Machine-learning estimates, not calculations

ML-predicted r²SCAN+rVV10 predicts that L12 VIr3(100) on top of marcasite-type NiSb2(010) has a work of separation of 3.44 J/m².
ML-predicted r²SCAN+rVV10 predicts that P63/mmc Hf(10-10) on C2/c SrGa4O7(100) (remark: this method failed a lab check: work of separation) has a work of separation of 3.59 J/m².
ML-predicted r²SCAN+rVV10 gives I41/amd ThSiO4(110) on Fm-3m LiCl(100) a work of separation of 0.61 J/m².
ML-predicted r²SCAN+rVV10 gives hexagonal La(0001) on top of rhombohedral AlF3(0001) (remark: this method failed a lab check: work of separation) a work of separation of 1.68 J/m².
ML-predicted r²SCAN+rVV10 gives hexagonal BaAg5(11-21) on top of cubic Nb3Sn(110) a work of separation of 2.34 J/m².
ML-predicted r²SCAN+rVV10 predicts that trigonal TiSe2(0001) on top of rhombohedral B6P(0001) (remark: this method failed a lab check: work of separation) has a work of separation of 1.36 J/m².
ML-predicted r²SCAN+rVV10 gives hexagonal Sr(10-10) on top of TiSi2(001) (Fddd) a work of separation of 1.61 J/m².
ML-predicted r²SCAN+rVV10 predicts that orthorhombic CaNb2O4(100) on top of hexagonal InGaO3(11-20) has a work of separation of 1.73 J/m².
ML-predicted r²SCAN+rVV10 gives P213 PtAl(110) on Fm-3m Au(100) a work of separation of 2.73 J/m².
ML-predicted r²SCAN+rVV10 predicts that monoclinic ZrTe3(001) on top of trigonal IrGe4(10-11) has a work of separation of 0.51 J/m².
ML-predicted r²SCAN+rVV10 predicts that Pm-3m LaPb3(100) on Fm-3m MgS(100) (remark: this method failed a lab check: work of separation) has a work of separation of 0.64 J/m².
ML-predicted r²SCAN+rVV10 predicts that cubic TiIr3(100) on top of cubic La(100) has a work of separation of 4.18 J/m².
ML-predicted r²SCAN+rVV10 gives orthorhombic Ti3B4(001) on top of rhombohedral SrCN2(11-20) (remark: this method failed a lab check: work of separation) a work of separation of 1.22 J/m².
ML-predicted r²SCAN+rVV10 predicts that In(101) in contact with BaWO4(101) (remark: this method failed a lab check: a work of adhesion's change between two substrates) has a work of separation of 0.39 J/m².
ML-predicted r²SCAN+rVV10 predicts that P4mm BaTiO3(110) on I-42d ZnCN2(110) has a work of separation of 0.88 J/m².
ML-predicted r²SCAN+rVV10 gives cubic InP(110) on top of monoclinic MgWO4(110) a work of separation of 0.45 J/m².